# Output of a DFT surrogate for known or invented materials

1. Sc2SiTe5 [P1]: ML-r2SCAN+rVV10 K_0 26 GPa
2. In0.1875Al0.8125As/AlAs0.875Sb0.125, coherently strained to (001)-oriented Si0.25Ge0.75: ML-HSE06 + SOC (remark: this method failed a lab check) E_c(AlAs0.875Sb0.125) - E_c(In0.1875Al0.8125As) -0.1 eV
3. CrCo2(AsO4)2 [P-1]: ML-r2SCAN+U CBM effective mass 0.6 m₀
4. Ta2Ni9Pd [P4/mmm], (001) surface: ML-r²SCAN surface energy σ 2.2 J/m^2
5. HfNb2Fe [Cmcm], Hf and Fe on each other's sites, charge: 0: ML-r²SCAN energy required to interchange two atoms on nearby lattice sites 1.5 eV
6. K5CdWO3F7 [P-1]: ML-r2SCAN+rVV10 CBM effective mass 6 m₀
7. Cd4SbP3 [Pc], antimony vacancy diffusion, ion charge: 3, path: the easiest: ML-r2SCAN+rVV10 on a learned potential's paths activation barrier for hopping 1.3 eV
8. V4Al11 [P-1], Al and V on each other's sites, charge: 0: ML-r²SCAN energy required to interchange two atoms on nearby lattice sites 1.3 eV
9. Li6BP(PO4)2 [Pm]: ML-r2SCAN, quasi-harmonic to first order average linear CTE at 300 K (r2SCAN) 14 ×10⁻⁶ K⁻¹
10. As in Ni at 900 K: ML-r²SCAN ΔG_seg (bulk → GB) -0.6 eV
11. plumbous oxide (PbO) [P4/nmm], point defect Tl_{Pb}: ML-r2SCAN+rVV10 with HSE06 band edges (remark: further charges may be stable) trap level E_t − E_v (0/−1) 0.4 eV
12. Ti3Nb2Mn5 [Cmcm]: ML-r²SCAN E_f 0.0 eV per atom
13. 1L-Sb2Te3/Zn(10-10): ML-r2SCAN+rVV10 energy per unit area to separate the interface into unrelaxed slabs 0.4 J/m^2
14. InGa3Sb4 [P-43m]: ML-r²SCAN ε(0) 17
15. elemental manganese (Mn) [P6_3/mmc], manganese interstitial migration, path: the easiest: ML-r2SCAN on a learned potential's paths activation barrier for hopping 0.5 eV
16. a-Se0.43Ga0.23Te0.23Sn0.11: ML-r2SCAN+D3 (remark: a learned potential made the glass) per-atom formation energy -0.3 eV per atom
17. CdIn2SnP4 [I-4], temperature: 300: ML-r2SCAN+rVV10 direction-averaged phonon thermal conductivity of the isotopically pure crystal at 300 K from the Boltzmann transport equation with r2SCAN 26 W/(m·K)
18. RuO2/Si(100), with segregated Te: ML-r2SCAN with HSE06 band edges (remark: this method failed a lab check) n-SBH 0.4 eV
19. film of SrAg5(10-10) on InI(010): ML-r2SCAN+rVV10 with HSE06 band edges (remark: this method failed a lab check) n-SBH 0.5 eV
20. Sr3La6Zn4Ag2 [P4/mmm]: ML-r²SCAN E_f -0.2 eV per atom
21. Mg6GaAl2 [C2/c]: ML-r²SCAN E_f 0.0 eV per atom
22. β-In0.25Ga1.75O3/β-Al0.25In0.25Ga1.5O3, coherently strained to (−201)-oriented β-Al0.5Ga1.5O3: an ML model of a dielectric-dependent hybrid + SOC (remark: this method failed a lab check) E_c(β-Al0.25In0.25Ga1.5O3) - E_c(β-In0.25Ga1.75O3) 0.2 eV
23. Sc6TeO12 [R-3], point defect F_{O}: ML-HSE06 (remark: further charges may be stable) trap level E_t − E_v (0/−1) 3.9 eV
24. crystalline NbZrC2–a-SiO2 interface: ML-r²SCAN (remark: a learned potential made the glass; this method failed a lab check) EWF 3.9 eV